# ML estimates for possibly hypothetical materials (not calculations)

## TlSb7H8O22 (P21/c), T = 300 K
ML-r²SCAN results
phonon thermal conductivity of the isotopically pure crystal: 4.0 W/(m K)

## ScRhIrGa (Pmmm)
ML-r²SCAN results
plasma frequency ωp: 3.05 eV

## ordered Ga0.125Al0.875N (Cm), Si replacing Ga (SiGa)
ML-r²SCAN with HSE06 band edges results
remark: further charges may be stable
donor level (+1/0) above Ev: 5.19 eV

## a-Al34.2Si9.1O31.2N25.5
ML-r²SCAN+rVV10 results
remark: a learned potential made the glass
Young's modulus: 192 GPa

## In0.75Al0.25As/In0.5Al0.5As0.4375Sb0.5625 on In0.5Al0.5As(001)
ML-HSE06+SOC results
remark: this method failed a lab check
conduction band lineup (In0.5Al0.5As0.4375Sb0.5625 measured from In0.75Al0.25As): 0.64 eV

## SrMgCuGa2 (I-4m2)
ML-r²SCAN results
plasma frequency ωp: 5.40 eV

## NdLuO3 deposited on Si
ML-r²SCAN with hybrid band edges results
remark: a learned potential made the glass; this method failed a lab check; 4f levels left out
ΔEc (NdLuO3 minus Si): 1.70 eV

## amorphous silicon lanthanum titanium oxide (Si0.47La0.44Ti0.09O1.78)
ML-r²SCAN results
remark: a learned potential made the glass
ΔE_form: -3.34 eV atom⁻¹

## PScO4 deposited on 4H-SiC
ML-r²SCAN with hybrid band edges results
remark: a learned potential made the glass; this method failed a lab check
ΔEc (PScO4 minus 4H-SiC): 2.59 eV

## Ac4Sc4PS10Cl (P1), (10-1) surface
ML-r²SCAN results
γ_surf: 0.71 J/m²

## Ni2S (Cmc21)
ML-HSE results
estimated E_gap: 0.00 eV

## HgSbH2F4 (C2/m)
ML-r²SCAN+rVV10 results
conduction-band effective mass: 0.72 m_e

## H in Pd at 450 K
ML-r²SCAN results
ΔG_seg (bulk → GB): -0.14 eV

## Pb2AsAt(01-18) surface (R-3m)
ML-r²SCAN+rVV10 results
γ_surf: 0.35 J/m²

## Er2In2CoGe2C (C2/m)
ML-r²SCAN results
bulk modulus B: 90 GPa

## (Ce,V)Ox-inserted amorphous SiO2/HfO2 (inserted cations: 75% Ce, 25% V)
ML-r²SCAN results
remark: a learned potential made the glass; this method failed a lab check; the HfO2 is largely crystalline
threshold voltage shift ΔVth: -0.469 V

## TiGa3/GaN(0001) metal-semiconductor junction
ML-r²SCAN results
interface energy: 0.66 J/m²

## ordered BaTe0.5S0.5 (R-3m)
ML-r²SCAN and r²SCAN+rVV10 results
static dielectric constant ε0: 12.4

## Sn0.4Si0.6O2 deposited on 4H-SiC
ML-r²SCAN with hybrid band edges results
remark: a learned potential made the glass; this method failed a lab check
ΔEc (Si0.6Sn0.4O2 minus 4H-SiC): -0.07 eV

## Pt2ZrO6(310) surface (Pbcn)
ML-r²SCAN+U results
γ_surf: 1.66 J/m²

## YbTl3 (I-42m), (001) surface
ML-r²SCAN+rVV10 results
γ_surf: 0.76 J/m²

## Ni3Ge/diamond(110) metal-semiconductor junction
ML-r²SCAN with HSE06 band edges results
remark: this method failed a lab check
n-type Schottky barrier: 4.27 eV

## HfO2 deposited on Ge7Sn
ML-r²SCAN with hybrid band edges results
remark: a learned potential made the glass; this method failed a lab check
ΔEc (HfO2 minus Ge7Sn): 3.08 eV

## La8Sc8SbAsTe20Br2(001) surface (P1)
ML-r²SCAN results
γ_surf: 0.42 J/m²

## K2HgAsBr6(20-3) surface (P2/m)
ML-r²SCAN results
γ_surf: 0.08 J/m²

## CdZnGe2N4 (I-4), Zn vacancy, in the growth that favours it most
ML-r²SCAN with HSE06 band edges results
remark: further charges may be stable
formation energy for EF in the middle of the band gap: 5.03 eV

## Ba(110)–VC(110) interface
ML-r²SCAN+rVV10 results
remark: this method failed a lab check
ideal work of separation: 2.52 J/m²

## LiIn2As (Fm-3m)
ML-r²SCAN results
bulk resistivity at room temperature: 48 μΩ-cm

## Cr3Se4 bilayer
ML-r²SCAN+rVV10 results
remark: this method failed a lab check
W_sep: 0.368 J/m²

## monolayer PtS2 on an Ir(111) electrode
ML-r²SCAN+rVV10 with HSE06 band edges results
remark: this method failed a lab check
n-type Schottky barrier: 1.27 eV

## barium triselenide (P-421m), Br replacing Se (BrSe)
ML-DD-RSH-CAM results
remark: further charges may be stable
donor level (+1/0) above Ev: 0.89 eV

## a-Se-Si-As (47 at.% Si and 4 at.% As, balance Se)
ML-r²SCAN with HSE06's shift results
remark: a learned potential made the glass; this method failed a lab check
estimated optical band gap (Tauc): 2.01 eV